{"compound": "VWO₄", "space_group": "Pc", "method": "ML-r²SCAN+U+rVV10", "predicted least direct gap [eV]": 0.66}
{"compound": "EuBi₄", "space_group": "C2/m", "method": "ML-r2SCAN", "magnetisation [T]": 0.160}
{"compound": "V₂ZnAl", "space_group": "P4/mmm", "method": "ML-r2SCAN", "permittivity at 633 nm (ε1)": 12.4}
{"compound": "K₂Ga₁₂H₁₂", "space_group": "Fm3̄", "method": "ML-r2SCAN", "vibrational free energy (298 K) [meV/atom]": 67}